# ML estimates for known or invented materials (not first-principles results)

| compound | space group | theory | result |
|---|---|---|---|
| interface between zinc(0001) and carbon(111) (diamond type) | - | ML-r2SCAN+rVV10 with HSE06 band edges | φBn 3.74 eV |
| Mn2Fe3Al4 | P-3m1 | ML-r2SCAN meta-GGA | predicted energy band gap 0.00 eV |